ML-hybrid DFT (HSE06) predicts that KSbO3 (I-4m2) has an estimated band gap of 3.45 eV.
ML-DFT (r2SCAN) predicts that an amorphous SiO2/HfO2 stack with an oxide layer whose cations are 50% strontium and 50% uranium (remark: a learned potential made the glass; this method failed a lab check; the HfO2 is largely crystalline) has a threshold shift of -0.481 V.